All values below are estimates from a machine-learned model of what the named method would give, not calculations or measurements. Some random noise has been added.

Evaluating the neutral-pair binding energy for the nearest-neighbour configuration of one Ag atom in an interstitial position and a single Ru atom replacing Sn in SnO2 with estimated HSE06 gives 2.5 eV.
The value we adopt for the estimated HSE06 pairwise binding energy of one vanadium atom in an interstitial position directly beside one Cl atom in an interstitial position in rutile SnO2 (remark: all defects neutral) is about 3.18 eV.
The predicted defect-defect binding energy for interstitial Mn with Re substituting for Ga as its nearest neighbour in In0.5Ga0.5As, with In and Ga in alternate (001) planes (the real alloy is mostly random) (remark: all defects neutral), using estimated HSE06, is 1.57 eV.
The value we adopt for the estimated HSE06 defect binding energy (pair and separate parts all uncharged, positive means bound) of S occupying one C site and the N interstitial in adjacent positions in the 4H-SiC lattice is 2.09 eV.
Density functional theory with estimated HSE06 puts the defect-defect binding energy for the nearest-neighbour pair of B at an interstitial site and S substituting for As in BAs (F-43m) (remark: all defects neutral) at about 1.4 eV.
Question: For a complex of Te at a site normally held by S and N occupying one S site at nearest-neighbour separation in monolayer WS2, what is the association energy (energy released on pairing, with all species neutral) in estimated HSE06? Answer: about 1.2 eV.
Based on estimated HSE06, the binding energy (separated minus paired, all defects neutral) for the Ta_Cd substitutional defect and the Cd monovacancy side by side in CdTe is estimated at about 1.9 eV.
According to estimated HSE06, the neutral-state binding energy for a defect pair in CdTe with As occupying one Cd site next to a single O interstitial equals 2.1 eV.
Within estimated HSE06, the binding energy (energy released when two neutral defects form a neutral pair) for Te at a site normally held by Se and Ca occupying one Mo site on neighbouring sites in monolayer MoSe2 comes to 0.44 eV.
Checked the estimated HSE06 binding energy for a pair of adjacent defects in AlN (P63mc) comprising an extra Mn atom between lattice sites and the Bi-on-N substitution (remark: all defects neutral) and got 1.18 eV.
[estimated HSE06] The pair dissociation energy (energy needed to split the neutral pair into isolated neutral defects) for a complex of a single Ba atom replacing Zn and Li occupying one Zn site at nearest-neighbour separation in zinc-blende ZnSe is about 0.8 eV.
The pair binding energy for the Ga-on-Te substitution as a nearest neighbour of H on the Mo sublattice in monolayer MoTe2 (remark: all defects neutral), according to estimated HSE06, is 1.9 eV.
Within estimated HSE06, the binding energy (drop in energy from two distant neutral defects to one neutral pair) for a defect pair in α-Al2O3 with interstitial Au next to an extra Pt atom between lattice sites comes to 4.8 eV.
Within the estimated HSE06 approximation, the binding energy (separated minus paired, all defects neutral) for a single Se atom replacing N paired with the Li interstitial at nearest-neighbour distance in wurtzite GaN takes the value 0.7 eV.
Entry for the Ti_i defect with one Co atom in place of a host B atom as its nearest neighbour in BAs (F-43m): estimated HSE06 defect-pair binding energy (all species neutral, positive for attraction) = about 1.7 eV.
